Estimated by a model fitted to DFT

Crystal  Theory  Remark  Result
Nb(110) on Mo5Si3(101) (W5Si3 structure)  surrogate r²SCAN+rVV10  this method has passed no lab check, and failed one on pairs that react  interface separation energy 4.46 J/m2
VH2(111) (Fm-3m)/Cu(100) (Fm-3m) junction  surrogate r²SCAN+rVV10  -  work of separation per unit area 2.6 J/m2
PbF2(111) (Fm-3m)/CaO2H2(0001) (P-3m1) junction  surrogate r²SCAN+rVV10  -  work of separation per unit area 0.43 J/m2
W(100) (Im-3m)/TaB(010) (Cmcm) junction  surrogate r²SCAN+rVV10  -  work of separation per unit area 8.58 J/m2